These calculated values have been blurred a little, so none is exact

The F_O-V_Hf complex in monoclinic HfO2 was studied in approximate HSE06 (remark: the host may rearrange around F_O–v_Hf(0); the host may rearrange around v_Hf(0)), where its binding energy (positive if they attract) (between neutral defects) equals 4.73 eV.